These calculated values have been blurred a little, so none is exact

| formula | symmetry | case | functional | migration barrier in the (1 0 0) plane [eV] |
|---|---|---|---|---|
| HfO2 | P21/c | migration of the Cu interstitial, monoclinic, charge state +1 | approximate hybrid DFT (HSE06) | 2.17 |